formula & symmetry & system & functional & remark & result \\
\hline
Sc2C(01-11) [P-3m1] on Ba2Bi2O5(100) [P2_1/c] & - & - & ML-r²SCAN+rVV10 with HSE06 band edges & this method failed a lab check & n-type Schottky barrier height 0.29 eV \\
CuZn(110) on NbB(010) (CrB structure) & - & - & ML-r²SCAN+rVV10 & this method failed a lab check & work of separation 3.64 J/m2 \\
GaNiCoMn & No. 131 & - & ML-DFT (r2SCAN) & - & modulus of rigidity 93 GPa \\
glassy Si-Mg-La-Y-O-N (cation ratio Si:Mg:La:Y = 60:26:10:4, N/(N+O) = 0.31) & - & - & ML-hybrid DFT (HSE06) & a learned potential made the glass & predicted electronic band gap taking tail states into account 4.41 eV \\
amorphous 41.9In2O3–52.9SnO2–5.1Ga2O3 (mol%) & - & - & ML-r²SCAN+rVV10 & a learned potential made the glass & formation energy per atom -1.78 eV atom⁻¹ \\
Ga6Cr2Zr3 & No. 15 & - & ML-DFT (r2SCAN) & - & bulk modulus 110 GPa \\
Ti3O(0001) surface & No. 167 & - & ML-DFT (r2SCAN) & - & vacuum work function 4.37 eV \\
VSrTeF & No. 129 & nitrogen on the tellurium site & ML-hybrid DFT (HSE06) & further charges may be stable & charge-state transition level (0/-) referenced to the VBM 0.66 eV \\
LaScO3/YInO3 interface, strained to SrTiO3 (001) & - & - & an ML model of a dielectric-dependent hybrid + spin-orbit coupling & this method failed a lab check & valence-band offset (LaScO3 minus YInO3) -0.12 eV \\
Pd(111) [Fm-3m]/BaSe(100) [Fm-3m] junction & - & - & ML-r²SCAN+rVV10 & this method failed a lab check & work of separation 1.40 J/m2 \\
TiMnCaN3 & No. 62 & - & ML-r²SCAN+rVV10 & - & formation energy from the elements -1.31 eV atom⁻¹ \\
CuMn2F6 & No. 136 & - & ML-hybrid DFT (HSE06) & - & optical dielectric constant 2.44 \\